Surrogate-model predictions

Task: estimate the surrogate r2SCAN result for interstitially diffusing La in charge state +1 in β-Si3N4.
Answer: migration barrier 0.38 eV